Output of a DFT surrogate for real and hypothetical materials (not first-principles results).

Q: What does ML-r²SCAN give for dilute-limit Te incorporation in V (space group Pm$\bar{3}$n, #223)?
A: The solution energy referenced to the solute's elemental chemical potential is -0.6 eV.

Task: estimate the ML-HSE result for YBO$_{3}$ (space group Pnma, #62).
Answer: estimated band gap 6.8 eV